Estimates, from a fitted model

ML-estimated Debye temperature Θ_D [K]
LaPBa = 197
Pt₃Ru₅ = 420
Nb₇.₃Fe₅.₇ = 402
Au₂AlCo = 264
Ga0.03Al0.97 [Im-3m] = 431
Ce3Li3Sb4 = 241
Pd₂TaLa = 180
O₀.₀₅₆Mg₀.₆₄₄Al₀.₁₅Li₀.₁₅B₂ = 991
CoNb₃ = 399
Ba0.445K0.445Ir4Se12 = 218
TaGePd₂ = 184
orthorhombic Sn₂PtLa [No. 63] = 226
orthorhombic Zn₅K₂Sb₄ [No. 63] = 181
Ir₂Cr₁₅N₁₅ = 635
Mo4Zr = 370
SnNd₂Te₄ = 193
Si₀.₀₅Ge₀.₉₅ = 370
Ce5Rh2Al4 = 216
NiRuSiV = 353
cubic Cu₄CdCe [No. 216] = 261
PrAs₁₂Au₄ = 239
monoclinic ZnLi₆Ge₂ [No. 12] = 415
Hf0.3Nb0.7 = 193
Mn₂.₀₂V₁.₀₂₆Ho₀.₀₅Al₀.₉₀₄ = 491